Learned estimates of DFT results (not simulated directly):

We ran ML-DFT-r2SCAN on non-crystalline B0.57Nb0.28Sc0.15Ox (remark: a learned potential made the glass) and found that its dielectric constant κ (static) is 10.1.